Rough figures, taken from calculations and perturbed at random.

Checked the approximate HSE06 + SOC electron barrier from the first layer into the second for a GaAsP (P content 25%)/GeSn (Sn content 3.125%) heterostructure, pseudomorphic on Ge(110) (remark: this method failed a lab check: barrier for electrons) and got about -0.32 eV.
With exchange and correlation described by approximate HSE06 + SOC, the electron barrier from the first layer into the second for an In₀.₈₇₅Al₀.₁₂₅As₀.₈₁₂₅Sb₀.₁₈₇₅/In₀.₃₁₂₅Al₀.₆₈₇₅As₀.₅Sb₀.₅ heterostructure, pseudomorphic on GaSb(001) is about 0.87 eV.
The approximate dielectric-dependent hybrid + SOC value of the electron barrier from the first layer into the second for β-Al0.75In0.5Ga0.75O3/β-Al0.25Ga1.75O3 on β-Al0.75In0.5Ga0.75O3(001) is about 0.10 eV.
In the approximate HSE06 + SOC description of a GaAsSb (Sb content 50%)/CdSSe (Se content 12.5%) heterostructure, pseudomorphic on InP(110) (remark: this method failed a lab check: barrier for electrons), the electron barrier from the first layer into the second is -0.38 eV.
If you need the electron barrier from the first layer into the second for a β-(Al₀.₆₂₅Ga₀.₃₇₅)₂O₃/β-(Al₀.₃₇₅Ga₀.₆₂₅)₂O₃ heterostructure, pseudomorphic on β-Al₁.₂₅Ga₀.₇₅O₃(010), approximate dielectric-dependent hybrid + SOC gives about -0.74 eV.
The approximate HSE06 + SOC number for the electron barrier from the first layer into the second of Cd0.25Zn0.75O/Cd0.125Zn0.875O on Cd0.25Zn0.75O(10−10) is 0.1 eV.
The short answer is that the approximate HSE06 + SOC electron barrier from the first layer into the second for an AlGaSb (Al content 25%)/InAlSb (In content 6.25%) heterostructure, pseudomorphic on InP₀.₄₃₇₅Sb₀.₅₆₂₅(001) is 0.39 eV.
The electron barrier from the first layer into the second that approximate dielectric-dependent hybrid + SOC assigns to SrGeO3/K0.5Na0.5TaO3 on SrTiO3(001) (remark: this method failed a lab check: barrier for electrons) is 1.40 eV.
For an In₀.₁₈₇₅Al₀.₈₁₂₅As₀.₂₅Sb₀.₇₅/AlGaSb (Al content 93.75%) heterostructure, pseudomorphic on GaSb(110), the electron barrier from the first layer into the second expected from approximate HSE06 + SOC is 0.0 eV.
For the electron barrier from the first layer into the second for a ZnCdTe (Zn content 50%)/CdSTe (Te content 75%) heterostructure, pseudomorphic on CdTe(001), the approximate HSE06 + SOC value is about -0.4 eV.
Evaluating the electron barrier from the first layer into the second for In0.0625Al0.9375P/Al0.3125Ga0.6875P0.625Sb0.375 on GaAs(001) with approximate HSE06 + SOC gives about 0.6 eV.
